Machine-learning estimates, not calculations

formula; symmetry; system; functional; remark; result
h-BN; P6₃/mmc; defect pair of an antimony-on-boron substitution and the cobalt interstitial (Sb_{B}–Coᵢ); ML-estimated HSE06; shallow levels aren't counted; (2+/1+) double donor level above the valence band 1.32 eV
monoclinic HfO₂; P2₁/c; defect pair of a silver-on-hafnium substitution and a tellurium-on-oxygen substitution (Ag_{Hf}–Te_{O}); ML-predicted HSE06; shallow levels aren't counted; (1-/3-) transition level above the valence band 2.9 eV
4H-SiC; -; V_{C}-mediated N_{C} diffusion, neutral charge state; ML-estimated HSE06; -; migration barrier 3.78 eV
alpha-quartz SiO₂; P3₂21; defect pair of a germanium-on-silicon substitution and the carbon interstitial (Ge_{Si}–Cᵢ); ML-predicted HSE06; -; E_bind (positive means attraction) for Ge_{Si} (q = 0) + Cᵢ (q = +1) ⇌ (Ge_{Si}–Cᵢ) (q = +1) 0.28 eV
diamond cubic Si; Fd-3m; interstitial Fe next to interstitial O; ML-predicted HSE06; -; E_bind (positive means attraction) for n-type limit, EF = Ec 0.43 eV
wurtzite GaN; P63mc; Ge on Ga's site next to interstitial Li; surrogate HSE06; -; E_bind (positive means attraction) for Ge_{Ga} (q = +1) + Liᵢ (q = +1) + 2 e⁻ ⇌ (Ge_{Ga}–Liᵢ) (q = 0) -0.47 eV